About these data: all values are estimated by a machine-learned model of the named method and are neither calculated nor measured. Some random noise has been added.

If you need the complex binding energy (sum of the two neutral formation energies minus that of the neutral pair) for substitutional S on the O site immediately neighbouring C on the Zn sublattice in ZnO (P63mc), surrogate HSE06 gives 0.1 eV.
System: a single Hf interstitial at the interface of PtZn on Si(001) (remark: an idealized interface); functional: surrogate r2SCAN; interface segregation energy: -2.5 eV.
The short answer is that the surrogate r2SCAN solute segregation energy (energy with the dopant at its preferred interface site less that with it in the semiconductor) for the Rh (fcc)/Si(111) interface with the Sc_i defect (remark: an idealized interface) is -3.29 eV.
Question: For a single Ti interstitial bound to a complex of one vacancy and four Ga on adjoining lattice sites in silicon (remark: all defects neutral), what is the stepwise interstitial binding energy in surrogate HSE06? Answer: 1.6 eV.
For the stepwise interstitial binding energy of an interstitial Pd atom added to a vacancy with two Bi on neighbouring lattice sites in germanium (remark: all defects neutral), surrogate HSE06 yields about 1.35 eV.
The table lists the surrogate HSE06 binding energy (energy released when two neutral defects form a neutral pair) for Zn on the Ge sublattice as a nearest neighbour of Co at an interstitial site in SiGe, ordered as zinc blende (the real alloy is random) as about 1.30 eV.
In the surrogate HSE06 description of Bi on the O sublattice with S at a site normally held by O as its nearest neighbour in rutile GeO2 (remark: all defects neutral), the binding energy is 0.2 eV.
Surrogate r2SCAN | a single Sn atom replacing Si at the plane of contact between Mo and Si(001) (remark: an idealized interface) | segregation energy per atom (most stable interface position minus a position inside the semiconductor) | about -0.4 eV
Note on V(110)/spinel-type MgAl2O4(001) with O at an areal density of 11.5 nm^-2 between film and substrate (remark: not checked against measurements): relaxed separation energy per unit area with surrogate r2SCAN is about 0.37 J/m².
Density functional theory with surrogate HSE06 puts the pair dissociation energy (energy needed to split the neutral pair into isolated neutral defects) for substitutional O on the C site and Pt substituting for Si on neighbouring sites in 3C-SiC at about 3.7 eV.
Next is an interstitial C atom sitting between the amorphous Ga2O3 film and the Ge(001) surface (remark: an idealized interface; a learned potential made the glass), where surrogate r2SCAN puts the segregation energy per atom (most stable interface position minus a position inside the semiconductor) at -1.39 eV.
In the case of Ag(001) on WSi2(001) (molybdenum disilicide structure) with an amount of Zr equivalent to 3/4 ML trapped beneath the film (remark: this method has passed no lab check, and failed one on pairs that react), the relaxed adhesion energy (work per area to split the interface, minimized over which surface keeps the impurity) from surrogate r2SCAN+rVV10 is 3.2 J/m².
